Estimates from a network trained on simulations for possibly hypothetical materials.

When Ti<sub>5</sub>NiSb<sub>3</sub>Se<sub>2</sub> [R-3m, #166] is calculated with ML-r2SCAN, quasi-harmonic to first order, the r2SCAN-calculated average linear thermal expansivity at room temperature is 12.0 10⁻⁶/K.
We ran ML-r2SCAN, quasi-harmonic to first order on Y<sub>5</sub>Se<sub>4</sub> (yttrium selenide) [I4/m, #87] and found that its r2SCAN-calculated average linear thermal expansivity at room temperature is 12.1 10⁻⁶/K.